However they are worded, all statements below give machine-learned estimates of the named method's results, not calculations or measurements. Some random noise has been added.

The association energy (neutral defects, energy released on pairing) that surrogate HSE06 assigns to silver in an interstitial position neighboring aluminum-site ruthenium in zinc blende AlAs (F4̄3m) is 1.2 eV.
The surrogate HSE06 result for the overall cluster binding energy (all species neutral, positive when more stable than the fully separated parts) of a vacancy whose nearest neighbours include one B and two N in diamond-cubic Ge (Fd-3m) is 3.8 eV.
For a system consisting of an interstitial Li atom at the interface between Os and Si(111) (remark: an idealized interface), the surrogate r2SCAN minimum segregation energy (interface minus semiconductor interior, at the most favourable site) is -0.3 eV.
We consider Bi at a site normally held by Si at the Si(100) face beneath a layer of Hf5Ge3 (Mn5Si3 type) (remark: an idealized interface), for which the surrogate r2SCAN segregation energy (dopant energy at the best interface site minus that inside the semiconductor) is -1.1 eV.
What does surrogate r2SCAN give for the best-site segregation energy (interface minus semiconductor interior) of interstitial Fe placed at the TiAl2-on-Si(111) interface (remark: an idealized interface)? -2.47 eV.
For the binding energy (positive if they attract) (between neutral defects) for germanium incorporated on the boron sublattice adjacent to a manganese interstitial defect (Ge_B–Mn_i) in cubic boron arsenide, the surrogate HSE06 value is 0.0 eV.
At the surrogate HSE06 level, the binding energy Eb (neutral pair from neutral constituents, positive = bound) for the Ru–Pt complex (Ru_W–Pt_W) in 2H-WSe2 (P63/mmc) is about 0.5 eV.
As for Zn_Ge–Cr_i in diamond-cubic germanium, the binding energy (positive if they attract) (between neutral defects) with surrogate HSE06 comes out at 1.7 eV.
